Machine-learning estimates, not calculations

| Formula | Theory | Remark | Work of interfacial separation [J/m2] |
|---|---|---|---|
| β-Mo2N (001) on tetragonal Cu2CdSiTe4 (001) | estimated r²SCAN+rVV10 | this method failed a lab check: work of separation | 1.75 |
| Fd-3m LiZn(100) on P21/c Co2Al9(001) | estimated r²SCAN+rVV10 | - | 2.04 |